Q: What does ML-r²SCAN give for rhombohedral Co2CuNiPd4(11-20) surface (R3m)?
A: The surface formation energy is 1.70 J/m^2.

Q: What does ML-r²SCAN give for monoclinic Pr7HfZn2Re7Bi14Os7(40-1) surface (C2/m)?
A: The surface formation energy is 0.89 J/m^2.